A fitted model's guesses for materials that may not exist (not first-principles results):

Calculations on a monoclinic NbTe2 (10-1)/cubic RbH (100) junction with ML-r2SCAN+rVV10 (remark: this method failed a lab check) yield an ideal work of separation (W_sep) of 0.2 J/m^2.

With ML-HSE06+SOC, we obtain for In0.1875Al0.125Ga0.6875As/Al0.4375Ga0.5625As0.75P0.25 on GaAs(001) (remark: this method failed a lab check) a valence band offset Ev(first layer) − Ev(second layer) of 0.3 eV.

With ML-DFT (r2SCAN), we obtain for orthorhombic Ca10Si10O [Immm] an electrical resistivity at 300 K of 197 μΩ-cm.

Calculations on tetragonal AuScW2O8 [I4mm] with ML-DFT (r2SCAN) yield a mh* of 3 m₀.

Calculations on a VNi2/Ge (111) Schottky contact with ML-r2SCAN with HSE06 band edges (remark: this method failed a lab check) yield a Schottky barrier height for electrons of 0.6 eV.

Calculations on tetragonal Y9Hf2N13 [P4/mmm] with ML-DFT (r2SCAN) yield a bulk modulus K of 156 GPa.

With ML-DFT (r2SCAN), we obtain for the Ge_Si + Si_Ge antisite pair in tetragonal Cd2SiGeSb4 [I-4] (charge: 0) a formation energy of a close antisite pair of -0.1 eV.

Calculations on Sr8ThNi7H27 [Pmma] with ML-DFT (r2SCAN) yield a bulk modulus K of 69 GPa.